Estimates, from a fitted model

# ML-estimated highest phonon frequency [cm⁻¹]; ML-estimated melting point [K]; ML-estimated compression modulus [GPa]; ML-estimated Debye temperature [K]
VNi2Ge (I-42d) 233 1500 180 268
Sr2NdTa3O11 881 2000 126 404
PH4S4I 2412 420 9.6 168
Cs2RhC2 1856 1100 29.6 168
Ba2CuW0.94S0.06O6 (I4/m) 869 1900 122 336
VW0.99Mo0.01O4 797 1900 209 496
strontium monofluoride (SrF) 219 1300 42.6 277
MnTiFeBiO6 708 1400 123 400
NiGeSe3 315 1100 37.0 208
DyZn2Bi2 181 1100 51 182
GdCRh2B2 1059 2000 192 383
Pd2W2Br2S5 508 880 22.7 163
In3.29Sm0.71Bi3 135 680 48.6 140
Ca3Ta2ZnO9 834 2000 150 430
Pr2ZnO4 582 1900 129 386
rubidium tetrabromopalladate(II) (Rb2PdBr4) 241 740 12.1 131
AuP10 552 830 32.6 305
PtSi0.9Ge0.1 417 1400 196 310
Sr2AgIO6 699 1400 105 299
Au4Se5O 459 740 39.0 140
RbVSnS4 (Fd-3m) 417 1100 24.6 198
TiCrMoSe7 363 1100 33.6 213
PtMnO2 654 1900 187 362
Zn0.75La2MnNi0.25O6Pb0.1 678 1800 158 399
La2Fe0.94CoBi0.06Pb0.1O6 656 1900 151 397
MnZnH2O3 2398 1000 80 442
Sr2VGaO6 803 1800 158 474
Rb4Mn3In2Te4Se4 233 1100 22.0 153
Y2AgF12 645 670 32.0 261
ReF5 770 470 17.3 209
CsSeMgN 889 970 24.8 183
Mg2Zn5Te3Se4 295 1400 55 239